Machine-learning estimates, not calculations

crystal  system  functional  remark  result
cubic Y2O3  vacancy–Fe complex (VY–FeY)  surrogate HSE06  shallow levels aren't counted  (2+/+) defect level below the bottom of the conduction band 5.03 eV
m-HfO2  N–N complex (NO–NO)  estimated HSE06  shallow levels aren't counted  (3+/2+) defect level below the bottom of the conduction band 3.66 eV